V3Zr2O8 (space group Pc); ML-r2SCAN+U (remark: without LO-TO splitting); top optical phonon 687 cm-1
Hf5 Sb3 Zn1 (space group P63/mcm); ML-r2SCAN (remark: without LO-TO splitting); top optical phonon 231 cm-1
K1 O8 S2 Sc1 (space group P4/ncc); ML-r2SCAN (remark: without LO-TO splitting); top optical phonon 1276 cm-1
Cl10 I10 Mg1 Na1 Nb8 (space group P1); ML-r2SCAN (remark: without LO-TO splitting); top optical phonon 362 cm-1
Mg3CuW4F24 (space group R3); ML-r2SCAN+U (remark: without LO-TO splitting); top optical phonon 682 cm-1
Ga1 La1 Sn1 (space group Cmcm); ML-r2SCAN (remark: without LO-TO splitting); top optical phonon 179 cm-1
Ba1 O16 Ta6 (space group Amm2); ML-r2SCANh (remark: without LO-TO splitting); top optical phonon 928 cm-1
YbBi2O4Cl (space group P4/mmm); ML-r2SCAN (remark: without LO-TO splitting); top optical phonon 545 cm-1
Al1 Ba3 S6 Sm1 (space group R-3c); ML-r2SCAN+rVV10 (remark: without LO-TO splitting); top optical phonon 359 cm-1
Ba2LaGaTe5 (space group P-1); ML-r2SCAN+rVV10 (remark: without LO-TO splitting); top optical phonon 209 cm-1
Mg4 Nb1 O24 Sb3 Ta4 (space group C2/c); ML-r2SCAN+U (remark: without LO-TO splitting); top optical phonon 890 cm-1
Mg12CdHg2Te5Se10 (space group I-4); ML-r2SCAN+rVV10 (remark: without LO-TO splitting); top optical phonon 312 cm-1
Mn1 Sn2 Te3 (space group Pnma); ML-r2SCAN+rVV10 (remark: without LO-TO splitting); top optical phonon 185 cm-1
SrMg2(AsO4)2 (space group P21/c); ML-r2SCAN (remark: without LO-TO splitting); top optical phonon 912 cm-1
I6 Li2 Po1 (space group Fm-3m); ML-r2SCAN+rVV10 (remark: without LO-TO splitting); top optical phonon 221 cm-1
Ce1 F2 Mg1 O2 (space group Pc); ML-r2SCANh (remark: without LO-TO splitting); top optical phonon 648 cm-1
Al2 Mg4 Se8 Zn1 (space group P63); ML-r2SCAN+rVV10 (remark: without LO-TO splitting); top optical phonon 403 cm-1
NiP2O7 (space group P21); ML-r2SCAN+U (remark: without LO-TO splitting); top optical phonon 1187 cm-1
Se4 Si1 Sr1 Te2 (space group C2221); ML-r2SCAN+rVV10 (remark: without LO-TO splitting); top optical phonon 437 cm-1
Mg3 O14 Pb3 Te1 V2 (space group P321); ML-r2SCANh (remark: without LO-TO splitting); top optical phonon 945 cm-1
Al1 Au1 Te1 (space group C2/m); ML-r2SCAN+rVV10 (remark: without LO-TO splitting); top optical phonon 364 cm-1
Cd2I5N (space group Pmma); ML-r2SCANh (remark: without LO-TO splitting); top optical phonon 1090 cm-1
Ga3 O4 (space group C2/m); ML-r2SCAN+rVV10 (remark: without LO-TO splitting); top optical phonon 759 cm-1
NiSc2SnO6 (space group P-1); ML-r2SCAN+U (remark: without LO-TO splitting); top optical phonon 680 cm-1